Machine-learning estimates, not calculations

Formula & Symmetry & Case & Theory & Remark & Result \\
\hline
Ge & - & Ru interstitial [+4], diamond-cubic & ML-predicted r2SCAN & - & migration enthalpy 1.25 eV \\
SiGe, ordered as zinc blende (the real alloy is random) & - & nearest-neighbor pair of F on the Si site and Bi in place of one Si atom & ML-HSE06 & shallow levels aren't counted & +2/0 level, VBM-referenced 0.45 eV \\
AlN & - & Mo_Al with a neighbouring V_Al in the 0 charge state, wurtzite & ML-estimated r2SCAN & - & migration barrier 3.19 eV \\
diamond cubic Si & Fd-3m & complex of the In-on-Si substitution and Zn at a site normally held by Si at nearest-neighbour separation & ML-predicted HSE06 & shallow levels aren't counted & ε(0/-1) referenced to the valence band edge 0.51 eV \\
bixbyite In2O3 & Ia-3 & Mo on In's site next to interstitial vanadium (V, which isn't a vacancy) & ML-estimated HSE06 & - & pair binding energy (isolated defects minus complex) for neutral defects 0.49 eV \\
zinc-blende GaP & - & Si atom at an interstitial site, q = 0 & ML-estimated r2SCAN & - & migration barrier 0.8 eV \\
wurtzite GaN & - & Cl_N-Fe_Ga pair & surrogate HSE06 & - & binding energy (positive if they attract) (Cl_N(+2) + Fe_Ga(0) → Cl_N–Fe_Ga(+2)) 0.13 eV \\
monoclinic ZrO2 & - & one Ca atom in place of a host Zr atom immediately neighbouring an extra Cr atom between lattice sites & ML-predicted HSE06 & - & stabilization energy of the pair in Ca_Zr(-2) + Cr_i(0) → Ca_Zr–Cr_i(-2) 0.35 eV \\
HfZrO4 & Pc & Mg-on-Zr substitution with the W_Hf substitutional defect as its nearest neighbour, an ordered alloy & estimated HSE06 & shallow levels aren't counted & +3/+2 level relative to the VBM 0.45 eV \\
3C-SiC & - & Fe interstitial next to the N interstitial & ML-predicted HSE06 & shallow levels aren't counted & distance of the +2/+1 level below the conduction band 1.75 eV \\
beta-Si3N4 & P63/m & nearest-neighbor pair of zinc substituting for silicon and titanium replacing a silicon atom & estimated HSE06 & shallow levels aren't counted & transition level above valence band (-2/-3) 4.91 eV \\
zinc-blende AlAs & F-43m & complex of the Re_Al substitutional defect and Be substituting for Al at nearest-neighbour separation & ML-estimated HSE06 & shallow levels aren't counted & E(0/-1) − E_VBM 1.34 eV \\
θ-Al2O3 & - & nearest-neighbor pair of substitutional Y on the Al sublattice and As in place of one Al atom & ML-predicted HSE06 & - & stabilization energy of the pair in As_Al(-2) + Y_Al(0) → As_Al–Y_Al(-2) 0.51 eV \\
B4 ZnO & - & Te substituting for O adjacent to a single P atom replacing O & ML-estimated HSE06 & - & energy gain upon P_O(0) + Te_O(0) → P_O–Te_O(0) 0.55 eV \\
GaAs & - & C_Ga-V_Ga pair with charge -2, zinc-blende & surrogate HSE06 & - & migration barrier 2.99 eV \\
hafnon, HfSiO4 & - & Mn_i [+4] & ML-estimated r2SCAN & - & long-range migration barrier 0.79 eV \\
zinc-blende CdTe & - & Ag on Cd's site next to W on Cd's site & ML-estimated HSE06 & shallow levels aren't counted & depth of the +1/0 level below the CBM 0.6 eV \\
bixbyite Y2O3 & - & complex of carbon at an oxygen site and niobium at an yttrium site & ML-estimated HSE06 & shallow levels aren't counted & thermodynamic -1/-2 level above the valence band 5.17 eV \\
HfO2 & Pca21 & complex of Sc in place of one Hf atom and a W_Hf substitution & ML-predicted HSE06 & shallow levels aren't counted & -4/-5 ionization level above the VBM 5.54 eV \\
monoclinic Ga2O3 & - & one Co atom in an interstitial position and an extra Fe atom between lattice sites on neighbouring sites & ML-estimated HSE06 & - & fixed-charge binding energy (q = +4) -1.18 eV \\
rock-salt MgO & - & Na on Mg's site next to Te on O's site & ML-estimated HSE06 & - & binding energy (Fermi level at the conduction band's bottom) 0.19 eV \\
hexagonal La2O3 & - & Ba-on-La substitution and Ti at a site normally held by La on neighbouring sites & ML-predicted HSE06 & shallow levels aren't counted & (+1/0) level measured from the valence band maximum 0.72 eV \\
2H-MoS2 & P63/mmc & Sc on Mo's site next to interstitial vanadium (V, which isn't a vacancy) & ML-estimated DFT-HSE06 & - & E$_b$ for E$_F$ at the VBM (positive if bound) 1.43 eV \\
tungstenite (WS2) & P63/mmc & Nb_W substitution next to an extra, interstitial oxygen atom & surrogate HSE06 & - & complex binding energy with E_F at the conduction band's bottom -0.46 eV \\